Compound & Space group & Functional & Result \\
\hline
P42/mnm TiO2(101) on P-3m1 Rb2PtC2(10-10) & - & ML-r²SCAN+rVV10 with HSE06 band edges & conduction band offset Ec(TiO2) − Ec(Rb2PtC2) -1.09 eV \\
Au6CoPd & Fm-3m & ML-r2SCAN & ε″ (interband, 5 eV) 5.22 \\
Hf3O7 & Immm & ML-r²SCAN+rVV10 & electron effective mass for density of states calculations 3.0 m0 \\
Fm-3m SrS(100) on Fm-3m LiI(111) & - & ML-r²SCAN+rVV10 with HSE06 band edges & conduction band offset Ec(SrS) − Ec(LiI) -1.46 eV \\